Estimates, from a fitted model

For each compound: ML-estimated mean atomic volume [Å^3]; ML-estimated thermal conductivity [W/(cm K)]
C2/m La2As3, 26.1 0.0144
Ge4 Ni9 Sm1, 13.00 0.092
C1 Cr1 Mo1, 10.91 0.180
Er1 K1 O8 Se2, 14.64 0.0222
Ni6Mo2H2Cl4O11, 13.75 0.0256
La1 Mg3 N3, 13.87 0.0497
Dy1 Ni1 Sb2, 21.8 0.147
F2 O6 P2 Zn1, 13.30 0.0216
Ge20 Yb31, 24.7 0.0163
Cd2 Cu2 S5 Sr2, 21.6 0.0119
Pd3 Zn1, 14.46 0.56
IrIn0.2Al4.8, 16.42 0.157
Mn2B3H8C6ClO6, 12.21 0.0280
Fe1 Lu1 S3, 19.75 0.0194
Bi2 Fe2 In2 O9, 13.56 0.0337
Al3 Ba2 O6 Y1, 15.43 0.0390
P-1 GdV4HO12, 13.05 0.0239
NaCd0.23Ti1.77O4, 11.93 0.0243
O8 Rb1 W2 Y1 (P-3m1, #164), 14.13 0.0250
Ge1 Li1 S2, 19.51 0.0399
Ba5 Br4 Ga1 H15 Sb2, 19.63 0.0113
C7F4H2LaOP, 13.28 0.0204
P212121 C6O5N4F2, 12.64 0.0285
CsRb2Sm2HoS6, 28.6 0.0149